Properties predicted by machine learning for real and hypothetical materials:

Formula  Symmetry  System  Method  Remark  Result
TaN(10-10) (P-6m2)/cubic ScNiBi(100) junction  -  -  ML-r2SCAN+rVV10  this method failed a lab check  work per unit area to separate the interface into two free surfaces 1.83 J/m²
CaSiO3  I41/a  -  ML-r2SCAN  -  optical dielectric constant 2.87
Ba3Zn5Pt4O16  P2  -  ML-HSE06  -  estimated electronic band gap 2.95 eV
(10-10)-oriented Gd6Mg5Fe3O10 surface  P6/m  from the bulk band edges  ML-HSE06  -  ionisation energy 3.19 eV
glassy (TiO2)0.594(Al2O3)0.143(GeO2)0.263  -  -  ML-r2SCAN+rVV10  a learned potential made the glass  ΔE_form -2.89 eV/atom
HfFe4Pd  F-43m  (331) surface  ML-RPBE  -  RPBE-calculated hydrogen adsorption energy ΔE_H* -0.62 eV
V3Sb on diamond(001)  -  -  ML-r2SCAN with HSE06 band edges  this method failed a lab check  n-type barrier height 3.74 eV
Sr2Ru3O9  I23  -  ML-r2SCAN  -  B0 100 GPa
(001)-oriented Sc3Fe2Ge4 surface  C2/m  -  ML-r2SCAN  -  work function Φ 4.04 eV
RbAuUTe3  Cmcm  tellurium self-interstitial  ML-HSE06  further charges may be stable  (0/+) charge transition level above the VBM 0.35 eV
ordered Ba0.6Sr0.4Th2N3F  Pnma  -  ML-r2SCAN+rVV10  -  estimated electronic band gap 1.43 eV
stack with a mixed oxide of sodium (75%) and strontium (25%) between amorphous SiO2 and amorphous HfO2  -  -  ML-r2SCAN  a learned potential made the glass; this method failed a lab check; the HfO2 is largely crystalline  threshold voltage shift ΔVth -1.528 V